A fitted model's guesses for known or invented materials:

[ML-r2SCAN+rVV10 with HSE06 band edges] P4/mbm YB4(110) on F-43m InP(110) (remark: this method failed a lab check): electron barrier = 0.43 eV